Surrogate-model predictions

Ta3Al2C(100) deposited on Mo2C(111) by ML-r2SCAN+rVV10 -> interfacial work of separation 5.04 J/m2
β-NaFeO2-structured LiGaO2(010)/Y(0001) interface by ML-r2SCAN+rVV10 (remark: this method failed a lab check: a work of adhesion's change between two substrates) -> interfacial work of separation 2.7 J/m2
SrSnO3(101) deposited on LaSF(101) by ML-r2SCAN+rVV10 -> interfacial work of separation 1.47 J/m2
Pm-3n Nb3Au(110) on Cmc21 Gd3GaO6(110) by ML-r2SCAN+rVV10 (remark: this method failed a lab check: work of separation) -> interfacial work of separation 2.84 J/m2
Ti2C(100) deposited on TiNiSn(110) by ML-r2SCAN+rVV10 (remark: this method failed a lab check: work of separation) -> interfacial work of separation 3.53 J/m2
C2/m TaAs2(10-1) on Pmmn Cu3Al(021) by ML-r2SCAN+rVV10 -> interfacial work of separation 1.84 J/m2
TaN(11−20) (ε-TaN type)/Ti(0001) interface by ML-r2SCAN+rVV10 (remark: this method has passed no lab check, and failed one on pairs that react) -> interfacial work of separation 4.7 J/m2
Zr5Ge3(10-10) deposited on Si(110) by ML-r2SCAN+rVV10 (remark: this method failed a lab check: work of separation) -> interfacial work of separation 3.51 J/m2
Fm-3m BaF2(111) on Cmc21 Rb2S3(110) by ML-r2SCAN+rVV10 -> interfacial work of separation 0.25 J/m2
fcc Co(111) deposited on TiRu(100) by ML-r2SCAN+rVV10 -> interfacial work of separation 4.76 J/m2
Fm-3m NbN(100) on P6/mmm LaGa2(0001) by ML-r2SCAN+rVV10 -> interfacial work of separation 1.8 J/m2
monoclinic MoO2(100) deposited on Zr3O(0001) by ML-r2SCAN+rVV10 -> interfacial work of separation 3.83 J/m2
Hf(10-11) deposited on LaH2(110) by ML-r2SCAN+rVV10 -> interfacial work of separation 1.9 J/m2
ScB2(11-20) deposited on HfW2(100) by ML-r2SCAN+rVV10 -> interfacial work of separation 5.49 J/m2
Ni3S2(10-11) deposited on Ni5Ge3(100) by ML-r2SCAN+rVV10 -> interfacial work of separation 2.2 J/m2
YNi2(110) deposited on Cu3Au(110) by ML-r2SCAN+rVV10 -> interfacial work of separation 3.76 J/m2
P63mc AlN(10-10) on Fm-3m LaP(100) by ML-r2SCAN+rVV10 -> interfacial work of separation 1.11 J/m2
Pt2Si(101) deposited on PtS2(0001) by ML-r2SCAN+rVV10 (remark: this method failed a lab check: work of separation) -> interfacial work of separation 0.92 J/m2
V8N(110) deposited on CuGaO2(01-12) by ML-r2SCAN+rVV10 (remark: this method failed a lab check: work of separation) -> interfacial work of separation 2.82 J/m2
InP(111)B deposited on Ag2BaSnSe4(010) by ML-r2SCAN+rVV10 -> interfacial work of separation 0.8 J/m2
Mo-terminated rhombohedral MoB2-structured MoB2(0001)/Pt(111) interface by ML-r2SCAN+rVV10 (remark: this method has passed no lab check, and failed one on pairs that react) -> interfacial work of separation 4.96 J/m2
Ta(110) deposited on LuS(100) by ML-r2SCAN+rVV10 -> interfacial work of separation 2.43 J/m2
I4/mmm Pt2Si(112) on P6/mmm YSi2(10-11) by ML-r2SCAN+rVV10 -> interfacial work of separation 2.74 J/m2
TaB2(10-11) deposited on ScB2(10-11) by ML-r2SCAN+rVV10 -> interfacial work of separation 5.63 J/m2
Pd(111) deposited on ScF3(110) by ML-r2SCAN+rVV10 (remark: this method failed a lab check: work of separation) -> interfacial work of separation 0.45 J/m2
ScB2(11-20) deposited on TaB(111) by ML-r2SCAN+rVV10 -> interfacial work of separation 4.14 J/m2
Ti5Se4(100) deposited on CaO(100) by ML-r2SCAN+rVV10 (remark: this method failed a lab check: work of separation) -> interfacial work of separation 0.3 J/m2
Pd(110) deposited on LiZnN(110) by ML-r2SCAN+rVV10 (remark: this method failed a lab check: work of separation) -> interfacial work of separation 2.46 J/m2
Ba3SnO(100) deposited on NbGa3(001) by ML-r2SCAN+rVV10 -> interfacial work of separation 1.77 J/m2
Po(100) deposited on ferroelectric orthorhombic HfO2(110) by ML-r2SCAN+rVV10 (remark: this method failed a lab check: work of separation) -> interfacial work of separation 0.63 J/m2
Zr5Te6(11-20) deposited on CuAlTe2(110) by ML-r2SCAN+rVV10 (remark: this method failed a lab check: work of separation) -> interfacial work of separation 0.83 J/m2
wurtzite-structured ZnO(10−10)/Ce(111) interface by ML-r2SCAN+rVV10 (remark: this method failed a lab check: a work of adhesion's change between two substrates) -> interfacial work of separation 2.04 J/m2